{"formula": "a-Te0.69Se0.22In0.09", "xc": "ML-r2SCAN with HSE06's shift", "remark": "a learned potential made the glass; this method failed a lab check", "predicted band gap energy by the Tauc method [eV]": 0.6}
{"formula": "amorphous Ge45Si16Se19S20", "xc": "ML-r2SCAN+D3", "remark": "a learned potential made the glass", "predicted bandgap energy with band tails omitted [eV]": 1.4}
{"formula": "tetragonal potassium magnesium hafnium oxide K2MgHfO4", "sg": "#82", "case": "(114) surface plane", "xc": "ML-r2SCAN", "E_vac − E_VBM [eV]": 4.0}
{"formula": "(Na,Nb)Ox-inserted amorphous SiO2/HfO2 (inserted cations: 50% Na, 50% Nb)", "xc": "ML-r2SCAN", "remark": "a learned potential made the glass; this method failed a lab check; the HfO2 is largely crystalline", "threshold voltage shift ΔVth [V]": -1.03}
{"formula": "monoclinic lead manganese fluoride PbMnF8", "sg": "#12", "case": "fluorine diffusion via vacancies, ion charge: 1, path: the easiest", "xc": "ML-r2SCAN+rVV10 on a learned potential's paths", "migration energy barrier [eV]": 0.5}
{"formula": "AlGaAs2(001) covered by Ti2Ga3", "xc": "ML-r2SCAN", "interfacial energy σ [J m⁻²]": 0.8}
{"formula": "monoclinic zirconium niobium ruthenium boride Zr3NbRu4B8", "sg": "#6", "case": "(102) surface plane", "xc": "ML-RPBE", "DFT (RPBE) adsorption energy for H* [eV]": -0.8}
{"formula": "anti-bixbyite Ca3N2", "case": "calcium diffusion via vacancies, ion charge: 2, path: the easiest", "xc": "ML-HSE06 on a learned potential's paths", "migration energy barrier [eV]": 0.8}